Estimates only: a machine-learned model predicted what each named method would give, and no value below is a calculation or measurement. Some random noise has been added.

If surrogate r2SCAN is used for Cr at an interstitial site at the boundary between Ge(111) and a film of Nb3Au2 (relaxed from COD 1510447) (remark: an idealized interface), the resulting interface segregation energy (referenced to the dopant inside the semiconductor, negative if the best interface site attracts it) is about -2.5 eV.
The bulk-to-interface segregation energy for a single Cr interstitial in the interfacial region of Mo3Si/Si(110) (remark: an idealized interface), according to surrogate r2SCAN, is about -2.37 eV.
Note on a single vanadium interstitial at the interface between Pd2Ge and SiGe(001) (remark: an idealized interface): bulk-to-interface segregation energy with surrogate r2SCAN is about -1.2 eV.
If you need the minimum segregation energy (interface minus semiconductor interior, at the most favourable site) for N at an interstitial site at the interface of Si(110) with an overlayer of ScNi2Ga (remark: an idealized interface), surrogate r2SCAN gives -2.32 eV.
Applied to interstitial Zr at the interface of NbGe2 on SiGe(110) (remark: an idealized interface), surrogate r2SCAN gives the dopant segregation energy as -3.29 eV.
The predicted segregation energy (minimum dopant energy over interface sites minus its energy within the semiconductor) for C on a host lattice site at the plane of contact between PdCu3 and Si(110) (remark: an idealized interface), using surrogate r2SCAN, is -0.7 eV.
We consider the Ru_i defect sitting between the Be (hcp) film and the Si(110) surface (remark: an idealized interface), for which the surrogate r2SCAN segregation energy (dopant energy at the best interface site minus that inside the semiconductor) is -2.1 eV.
Note on a substitutional Al atom at the interface of In (body-centred tetragonal) on Ge(110) (remark: an idealized interface): interface segregation energy with surrogate r2SCAN is 0.0 eV.
Surrogate r2SCAN predicts the segregation energy per atom (most stable interface position minus a position inside the semiconductor) for the amorphous SnO2/Si(001) interface with one vanadium atom in an interstitial position (remark: an idealized interface; a learned potential made the glass) to be -2.6 eV.
When the As_Si substitutional defect at the interface between PtIn2 and Si(001) (remark: an idealized interface) is treated with surrogate r2SCAN, the segregation energy (final minus initial energy as the dopant leaves the semiconductor interior for the best interface site) is -0.59 eV.
Note that the surrogate r2SCAN interfacial segregation energy (energy at the preferred interface site, taking the semiconductor interior as zero) for an interface between W (bcc) and Si(111) containing an extra H atom between lattice sites (remark: an idealized interface) is about -1.3 eV.
Note that the surrogate r2SCAN segregation energy for one B atom in place of a host Si atom at the interface between NbNi3 and Si(111) (remark: an idealized interface) is -0.7 eV.
If surrogate r2SCAN is used for the Sb/SiGe(001) interface with an extra Cu atom between lattice sites (remark: an idealized interface), the resulting bulk-to-interface segregation energy is about -1.5 eV.
Within the surrogate r2SCAN approximation, the interfacial segregation energy for a single Ga atom replacing Si placed at the RhGa-on-Si(111) interface (remark: an idealized interface) takes the value about -0.7 eV.
